Approximate values: calculated results with some random noise added.

The approximate DFT (r2SCAN) functional places the upper bound on the migration barrier (in all three dimensions) for La(i) diffusion in α-quartz germanium(IV) oxide (P3121, charge state +3) at 1.9 eV.
Q: What is the approximate DFT (r2SCAN) upper bound on the migration barrier (within the (2 0 -1) plane) for Cl(i) diffusion in θ-aluminum(III) oxide (C2/m, charge state +1)? A: 2.1 eV.
Applied to Li(i) diffusion in β-gallium sesquioxide (C2/m, charge state +1), approximate DFT (r2SCAN) gives the upper bound on the migration barrier (in all three dimensions) as 1.3 eV.
The approximate DFT (r2SCAN) prediction for the upper bound on the migration barrier (in all three dimensions) of As(i) diffusion in hexagonal lanthanum sesquioxide (P-3m1, charge state +3) (remark: The lowest form's or the saddle's largest moves, in the smaller cell and then in HSE06, add up to over 0.8 Å, so HSE06's value is less sure) is about 2.62 eV.
Question: For V(Ge)-mediated Al(Ge) diffusion in rutile germanium(IV) oxide (P42/mnm, charge state -5) (remark: The guest and the vacancy have formal charges of one sign, so they may repel, and be kept together only by the definition), what is the upper bound on the migration barrier (in all three dimensions) in approximate DFT (r2SCAN)? Answer: about 2.25 eV.
Within the approximate DFT (r2SCAN) approximation, the upper bound on the migration barrier (in all three dimensions) for Zr(i) diffusion in hexagonal lanthanum sesquioxide (P-3m1, charge state +2, unpaired electrons: 2) takes the value about 3.02 eV.
Within approximate DFT (r2SCAN), the upper bound on the migration barrier (in all three dimensions) for B(i) diffusion in orthorhombic nickel monosilicide (Pnma) comes to about 1.5 eV.
Approximate DFT (r2SCAN) | V(O)-mediated S(O) diffusion in tetragonal tin(II) oxide (P4/nmm, charge state 0) (remark: The lowest form's or the saddle's largest moves, in the smaller cell and then in HSE06, add up to over 0.8 Å, so HSE06's value is less sure) | upper bound on the migration barrier (in all three dimensions) | 2.96 eV
[approximate DFT (r2SCAN)] The upper bound on the migration barrier (in all three dimensions) for Cu(i) diffusion in β-gallium sesquioxide (C2/m, charge state +1) is 1.89 eV.
The approximate DFT (r2SCAN) upper bound on the migration barrier (in all three dimensions) for Cl migration by the interstitial mechanism in GeO2 (P3121, α-quartz, charge -1) is about 0.2 eV.
Entry for Li migration by the interstitial mechanism in HfO2 (P21/c, monoclinic, charge +1): approximate DFT (r2SCAN) upper bound on the migration barrier (in all three dimensions) = 2.75 eV.
The table lists the approximate DFT (r2SCAN) upper bound on the migration barrier (in all three dimensions) for V(Zr)-mediated Sr(Zr) diffusion in monoclinic zirconium(IV) oxide (P21/c, charge state -6) (remark: The guest and the vacancy have formal charges of one sign, so they may repel, and be kept together only by the definition) as about 3.92 eV.
For S migration by the vacancy mechanism in Ga2O3 (C2/m, β-phase, on O's site, paired with a vacancy of O, charge 0), the approximate DFT (r2SCAN) upper bound on the migration barrier (in all three dimensions) is about 3.9 eV.
For a system consisting of F(i) diffusion in rhombohedral lanthanum aluminium oxide (R-3c, charge state +1) (remark: r2SCAN's barrier changed by +0.34 eV from the smaller supercell to the larger, so it may not be converged in the cell's size; At the highest saddle the closed shell isn't the lowest electronic state), the approximate DFT (r2SCAN) upper bound on the migration barrier (in all three dimensions) is about 2.70 eV.
